{"compound": "KScTeS", "space_group": "R3m", "system": "temperature: 300", "method": "ML-r2SCAN+rVV10", "direction-averaged phonon thermal conductivity of the isotopically pure crystal at room temperature from the Boltzmann transport equation with r2SCAN [W/(m·K)]": 3.4}
{"compound": "rhombohedral Co3TaS4", "space_group": "No. 160", "method": "ML-r2SCAN meta-GGA", "remark": "without LO-TO splitting", "top zone-centre optical mode [1/cm]": 432}
{"compound": "monoclinic Rb2Ba3TcO6", "space_group": "No. 12", "method": "ML-r2SCAN meta-GGA", "CBM effective mass [m_0]": 2.9}
{"compound": "junction between LaInO3 and BaZrO3 on a (001) SrZr0.25Hf0.75O3 substrate", "method": "an ML model of a dielectric-dependent hybrid + spin-orbit coupling", "remark": "this method failed a lab check", "ΔE_c (BaZrO3 relative to LaInO3) [eV]": -0.05}
{"compound": "monoclinic Rb2LiVO4", "space_group": "No. 5", "method": "ML-DD-RSH-CAM with spin-orbit coupling", "predicted band-gap energy [eV]": 8.13}
{"compound": "cubic Pb2NdAl3O8", "space_group": "No. 224", "method": "ML-r2SCAN, averaged at 300 K, over all directions", "⟨m_h*⟩ [m_0]": 3.17}
{"compound": "YS deposited on Ga2AsP(001)", "method": "ML-r2SCAN meta-GGA", "γ_int [J/m2]": 0.20}
{"compound": "tetragonal HfPdCu", "space_group": "No. 107", "method": "ML-r2SCAN meta-GGA", "predicted band-gap energy [eV]": 0.00}
{"compound": "monoclinic La4Pt3Ga (21-1) surface", "space_group": "No. 6", "method": "ML-r2SCAN meta-GGA", "surface formation energy [J/m2]": 0.90}
{"compound": "Si78N16C6 glass (mass density 2.488 g cm⁻³)", "method": "ML-r2SCAN+rVV10", "remark": "a learned potential made the glass", "energy of formation [eV/atom]": -0.02}
{"compound": "PdIr deposited on AlN(000-1)", "method": "ML-r2SCAN meta-GGA", "γ_int [J/m2]": 1.97}
{"compound": "junction between KTaxNb1−xO3 (x = 0.5) and SrxCa1−xTiO3 (x = 0.5) on a (001) Ba0.5Sr0.5Sn0.25Ge0.75O3 substrate", "method": "an ML model of a dielectric-dependent hybrid + spin-orbit coupling", "remark": "this method failed a lab check", "ΔE_c (Sr0.5Ca0.5TiO3 relative to KTa0.5Nb0.5O3) [eV]": 0.51}
{"compound": "Mg3GaAs3", "space_group": "Pnma", "system": "(210) surface", "method": "ML-r2SCAN+rVV10", "IP [eV]": 4.55}
{"compound": "ErH2 on GaN(000-1)", "method": "ML-r2SCAN meta-GGA", "γ_int [J/m2]": 0.59}
{"compound": "Sc2YPt6Al3", "space_group": "I4/mmm", "system": "(100) surface", "method": "ML-r2SCAN meta-GGA", "WF [eV]": 4.07}
{"compound": "As39Te14Se47 glass (at.%)", "method": "ML-r2SCAN with HSE06's shift", "remark": "a learned potential made the glass; this method failed a lab check", "predicted E_Tauc [eV]": 1.24}
{"compound": "tetragonal Cu2AuGaS4 (001) surface", "space_group": "No. 121", "method": "ML-r2SCAN meta-GGA", "surface formation energy [J/m2]": 0.44}
{"compound": "glassy Ti72La28 (at.%)", "method": "ML-r2SCAN meta-GGA", "remark": "a learned potential made the glass", "density [g/cc]": 5.36}
{"compound": "orthorhombic LiAgF4", "space_group": "No. 57", "method": "ML-r2SCAN meta-GGA", "remark": "without LO-TO splitting", "top zone-centre optical mode [1/cm]": 605}
{"compound": "triclinic Ti7Nb8PtC16 (30-2) surface", "space_group": "No. 2", "method": "ML-r2SCAN meta-GGA", "WF [eV]": 3.90}
{"compound": "orthorhombic Na3VSe4", "space_group": "No. 33", "system": "Se-site H, in the growth that favours it most", "method": "ML-r2SCAN with HSE06 band edges", "remark": "further charges may be stable", "formation energy (E_F = E_g/2) [eV]": 1.42}
{"compound": "orthorhombic K2SrP2O6", "space_group": "No. 63", "method": "ML-r2SCAN meta-GGA", "B_0 [GPa]": 53}
{"compound": "Sn in hcp Co at 600 K", "method": "ML-r2SCAN meta-GGA", "free energy of solute segregation to grain boundaries [eV]": -0.56}
{"compound": "SrScInBr6", "space_group": "P-31c", "method": "ML-r2SCAN+rVV10", "effective mass of a hole (m*_h) [m_0]": 0.72}
{"compound": "junction between Si0.78125Ge0.125Sn0.09375 and Si1−xGex (x = 0.53125) on a (001) In0.6875Ga0.3125P substrate", "method": "ML-HSE06 + spin-orbit coupling", "remark": "this method failed a lab check", "ΔE_v (Si0.78125Ge0.125Sn0.09375 relative to Si0.46875Ge0.53125) [eV]": -0.12}
{"compound": "ZrB12 deposited on Ga2AsP(110)", "method": "ML-r2SCAN with HSE06 band edges", "remark": "this method failed a lab check", "φ_Bn [eV]": 0.78}
{"compound": "tetragonal LaScGe", "space_group": "No. 139", "method": "ML-r2SCAN meta-GGA", "remark": "without LO-TO splitting", "top zone-centre optical mode [1/cm]": 224}
{"compound": "4H-SiC covered by Al2Ge2O7", "method": "ML-r2SCAN with hybrid band edges", "remark": "a learned potential made the glass; this method failed a lab check", "conduction band offset (Al2Ge2O7 relative to 4H-SiC) [eV]": 0.30}
{"compound": "amorphous Si37Ge45Te18", "method": "ML-r2SCAN with HSE06's shift", "remark": "a learned potential made the glass; this method failed a lab check", "predicted E_Tauc [eV]": 0.63}
{"compound": "(TiO2)0.374(MgO)0.353(SiO2)0.203(La2O3)0.07 glass", "method": "ML-r2SCAN meta-GGA", "remark": "a learned potential made the glass", "ΔE_f [eV/atom]": -3.12}
{"compound": "trigonal La7ZnIr16O48", "space_group": "No. 157", "method": "ML-r2SCAN meta-GGA", "modulus of rigidity (G) [GPa]": 44.9}
{"compound": "Mn7C", "space_group": "I4/mmm", "method": "ML-r2SCAN meta-GGA", "modulus of rigidity (G) [GPa]": 74}